Learned estimates of DFT results (not first-principles results)

We ran ML-DFT (r2SCAN) on Zr8ZnSi3B9 (P-6) and found that its bulk modulus is 181 GPa. When BaSrNiGe (R3m) is calculated with ML-DFT (r2SCAN), the bulk modulus is 21.8 GPa. We ran ML-r²SCAN+rVV10 on SrMg4O5 (P-1) and found that its bulk modulus is 135 GPa. We ran ML-DFT (r2SCAN) on Cs3Au4 (Immm) and found that its bulk modulus is 19.5 GPa. We ran ML-DFT (r2SCAN) on Ti5CoAl2 (I4/mcm) and found that its bulk modulus is 120 GPa. When K2TeO3 (P-3) is calculated with ML-DFT (r2SCAN), the bulk modulus is 26.5 GPa. We ran ML-DFT (r2SCAN) on CaMo2O7 (P21) and found that its bulk modulus is 20.0 GPa. We ran ML-DFT (r2SCAN) on LaPd4Te2 (P42/mnm) and found that its bulk modulus is 108 GPa. We ran ML-DFT (r2SCAN) on Mn2Pt6Sb (P63/m) and found that its bulk modulus is 193 GPa. We ran ML-DFT (r2SCAN) on Ag4Cd2Al3 (Amm2) and found that its bulk modulus is 91 GPa. When Ag2AuSn2 (P-1) is calculated with ML-DFT (r2SCAN), the bulk modulus is 76 GPa. We ran ML-DFT (r2SCAN) on Zr8C3N4 (I4/mmm) and found that its bulk modulus is 230 GPa. When La4CoSn (C2/m) is calculated with ML-DFT (r2SCAN), the bulk modulus is 37.7 GPa. When SnSbSe2Cl (C2/m) is calculated with ML-r²SCAN+rVV10, the bulk modulus is 27.8 GPa. When HgCdGeS4 (I-4) is calculated with ML-r²SCAN+rVV10, the bulk modulus is 38.8 GPa. We ran ML-DFT (r2SCAN) on Co2NiAl2 (I4mm) and found that its bulk modulus is 180 GPa.